Estimated by a model fitted to DFT

At the surrogate r2SCAN+rVV10 level, Pd₃S(110) (Cmcm) on ScTaO₄(110) (P2/c) (remark: this method failed a lab check: work of separation) shows a work of separation of 0.9 J/m². At the surrogate r2SCAN+rVV10 level, CoSi₂(110) (Fm3̄m) on Rh₂O₃(010) (Pbcn) (remark: this method failed a lab check: work of separation) shows a work of separation of 3.9 J/m².